Surrogate-model predictions for real and hypothetical materials:

Na₂Y₂SeS₃(101̄4) [R3̄m, no. 166], from the bulk band edges / ML-r2SCAN+rVV10 / ionization energy 5.31 eV
La₂ScAlO₆(001) [P2₁/c, no. 14], from the bulk band edges / ML-HSE / ionization energy 5.99 eV
Si2CO2 [C2], (201) surface, from the bulk band edges / ML-HSE / ionization energy 7.91 eV
ZnSiSe₃(201̄) [C2/m, no. 12], from the bulk band edges / ML-r2SCAN+rVV10 / ionization energy 5.74 eV
Rb₂TeCl₆(211) [Fm3̄m, no. 225], from the bulk band edges / ML-r2SCAN+rVV10 / ionization energy 6.43 eV
TlSmMo₂O₈(112) [P4/nnc, no. 126], from the bulk band edges / ML-r²SCAN (remark: 4f levels left out) / ionization energy 7.32 eV
Mg₆Zn₁₁As₂Te₁₄(110) [Fmm2, no. 42], from the bulk band edges / ML-r²SCAN / ionization energy 5.45 eV
RbTaMoSe₄(021) [Pmm2, no. 25], from the bulk band edges / ML-r2SCAN+rVV10 / ionization energy 4.30 eV
GaSc2As3 [Cc], (010) surface, from the bulk band edges / ML-r²SCAN / ionization energy 4.82 eV
Ba₂MnGaS₅(001) [Cmc2₁, no. 36], from the bulk band edges / ML-HSE / ionization energy 5.67 eV
Sr3Sn2P2N2 [Cc], (115) surface, from the bulk band edges / ML-HSE / ionization energy 3.96 eV
Mg4ZnO5 [C2/m], (201) surface, from the bulk band edges / ML-HSE / ionization energy 6.05 eV